# ML estimates for known or invented materials

With ML-r²SCAN, we obtain for largely disordered SbY on amorphous Al2O3 with 7 O/nm² between them (remark: a learned potential made the glass) a unrelaxed work of separation of 2.93 J/m².

Calculations on a Ti atom occupying a Sc lattice site in orthorhombic Sc₂Se₃ (space group Fddd) with ML-r2SCAN with HSE06 band edges (remark: further charges may be stable) yield a transition level above valence band (0/-1) of 1.43 eV.

Calculations on the palmierite-type barium orthovanadate (01-12)/cubic Li₂AgSb(100) interface, fit 3 with ML-r2SCAN+rVV10 (remark: this method failed a lab check) yield a work of separation of 0.82 J/m².

With ML-r2SCAN+rVV10, we obtain for monoclinic In₂S₅ (space group P2₁/c) a bulk modulus of 26.6 GPa.

Calculations on interstitial O in rhombohedral Mg₃As₂O₈ (space group R-3c) with ML-HSE06 (remark: further charges may be stable) yield a transition level above valence band (+1/0) of 1.46 eV.

Calculations on the cubic hafnium dodecaboride (100)/anosovite-type tantalum(V) nitride (110) interface with ML-r2SCAN+rVV10 (remark: this method failed a lab check) yield a work of separation of 2.46 J/m².

With ML-r²SCAN, we obtain for tetragonal Al₄GaIr₃La₂ (space group P-4m2) a plasma frequency of 4.02 eV.

With ML-HSE06 with spin-orbit coupling, we obtain for tetragonal Ti₅ScSb₂ (space group P-4m2) an estimated band gap of 0.00 eV.

With ML-r2SCAN+rVV10, we obtain for monoclinic Al₂CS (space group P2₁) an energy of formation of -0.70 eV per atom.

Calculations on I4/mmm Cs2HgO2(001) on F-43m LuNiSb(100) with ML-r2SCAN+rVV10 (remark: this method failed a lab check) yield a work of separation of 0.56 J/m².

Calculations on a-Ge₄₆S₃₆Te₁₈ with ML-r2SCAN+rVV10 (remark: a learned potential made the glass) yield a formation energy of -0.10 eV/atom.

Calculations on a dilute Al solute in Sr (space group R-3m) with ML-r2SCAN+rVV10 yield a heat of solution from its element of 0.16 eV.